Learned estimates of DFT results for materials that may not exist.

When C<sub>30</sub>H<sub>28</sub>N<sub>2</sub>O<sub>4</sub> (space group #2) is calculated with ML-r²SCAN+rVV10, the hole effective mass is 8.8 m_0. When Sc<sub>3</sub>Rb<sub>3</sub>PoSe<sub>5</sub> (space group #8) is calculated with ML-r²SCAN, the r2SCAN electronic dielectric constant is 6.12. We ran an ML model of a dielectric-dependent hybrid with spin–orbit coupling on the interface of K<sub>0.5</sub>Ag<sub>0.5</sub>NbO<sub>3</sub> with K<sub>0.5</sub>Na<sub>0.5</sub>Ta<sub>0.5</sub>Nb<sub>0.5</sub>O<sub>3</sub> grown on KTaO<sub>3</sub>(001) (remark: this method failed a lab check) and found that its conduction band offset (second layer relative to the first layer) is 0.32 eV. We ran an ML model of a dielectric-dependent hybrid with spin–orbit coupling on the interface of KTaO<sub>3</sub> with LaAl<sub>0.5</sub>Sc<sub>0.5</sub>O<sub>3</sub> grown on LaSc<sub>0.75</sub>In<sub>0.25</sub>O<sub>3</sub>(001) (remark: this method failed a lab check) and found that its valence band offset (first layer relative to the second layer) is 0.05 eV. We ran ML-r²SCAN on Rh<sub>9</sub>CoZnY<sub>4</sub>Pr<sub>12</sub> (space group #200) (remark: 4f levels left out) and found that its estimated VBM–CBM gap is 0.00 eV. We ran ML-r²SCAN with HSE06 band edges on Ga-site Si in AlGaAs<sub>2</sub> (space group #160) (growth conditions most conducive to defect formation) (remark: further charges may be stable) and found that its defect formation energy E^f for a mid-gap Fermi level is 0.32 eV. When the Hf-terminated HfB<sub>2</sub>(0001) (aluminium diboride type)–Sn(100) interface is calculated with ML-r²SCAN+rVV10 (remark: this method failed a lab check), the interfacial cleavage energy is 3.27 J/m2. When In(001)/monolayer PbI<sub>2</sub> is calculated with ML-r²SCAN+rVV10, the W<sub>ad</sub> (unrelaxed) is 0.24 J/m2.